Rough figures, taken from calculations and perturbed at random

- theta-alumina, v<sub>O</sub>-Ga<sub>Al</sub> complex: approximate hybrid DFT (HSE06) (0/−) defect level above the top of the valence band 5.8 eV
- alpha-quartz silica (P3<sub>2</sub>21, trigonal), H<sub>i</sub>-Ge<sub>Si</sub> complex: approximate hybrid DFT (HSE06) (+/−) defect level above the top of the valence band 4.59 eV